Formula & Symmetry & Case & Method & Remark & Result \\
\hline
CeO$_2$(111)/CuPd(110) interface & - & - & ML-r2SCAN+rVV10 & this method failed a lab check & W$_{sep}$ 1.42 J/m² \\
Na(110) on top of SiC(110) (F-43m) & - & - & ML-r2SCAN+rVV10 & this method failed a lab check & W$_{sep}$ 1.39 J/m² \\
ScMoN$_2$ & R-3m & - & ML-r2SCAN & - & unscreened plasma frequency 3.84 eV \\
Cu$_3$H$_{10}$C$_{10}$N$_6$O$_{11}$ & P-1 & - & ML-HSEsol & - & static dielectric constant ε$_0$ 4.78 \\
a-Hf$_{0.66}$Mg$_{0.34}$O$_{1.66}$ & - & - & ML-r2SCAN with HSE06's shift & a learned potential made the glass; this method failed a lab check & estimated Tauc band gap 5.59 eV \\
a-Hf$_{0.4}$B$_{0.37}$Y$_{0.23}$O$_{1.7}$ & - & - & ML-r2SCAN+rVV10 & a learned potential made the glass & Young's modulus E 110 GPa \\
La$_3$RhAl & C2/m & (0 1 0) surface & ML-r2SCAN & - & surface energy per unit area 0.83 J/m² \\
MnNb6HgSe12 & P6322 & - & ML-r2SCAN & - & E$_f$ -0.96 eV/atom \\
junction between In$_x$Ga$_{1-x}$As (x = 0.625) and Al$_x$Ga$_{1-x}$Sb (x = 0.375), strained to GaAs (001) & - & - & ML-HSE06+SOC & this method failed a lab check & VBO (In$_{0.625}$Ga$_{0.375}$As relative to Al$_{0.375}$Ga$_{0.625}$Sb) -0.76 eV \\
KAgTe$_2$ & P4/mbm & neutral point defect V$_{Ag}$, Ag-rich & ML-r2SCAN & - & E$_f$ 0.67 eV \\
Mg$_2$SnSiP$_4$ & I-4 & - & ML-r2SCAN and r2SCAN+rVV10 & - & ion-clamped dielectric constant 7.91 \\
YNiZn & Pnma & - & ML-r2SCAN & - & bulk modulus K 94 GPa \\
LiCo & P-6m2 & neutral point defect V$_{Li}$, Li-rich & ML-r2SCAN & - & E$_f$ 0.72 eV \\
Mg$_4$Pa$_2$O$_9$ & P-3c1 & - & ML-r2SCAN & - & ion-clamped dielectric constant 3.81 \\
a-SiTaTiO$_x$N$_y$ (Si:Ta:Ti = 81:17:2, O:N = 65:35) & - & - & ML-r2SCAN & a learned potential made the glass & ΔE$_{form}$ -2.16 eV/atom \\
Ga2GeO5 & Cmcm & Al on Ga's site, in the growth that favours it most & ML-r2SCAN with HSE06 band edges & further charges may be stable & formation energy (E$_F$ = E$_g$/2) 0.10 eV \\